{"compound": "tetragonal NiHf4Ge", "space_group": "I422", "method": "ML-DFT (r2SCAN)", "localized surface plasmon resonance quality factor −ε1/ε2 at 633 nm": 0.3}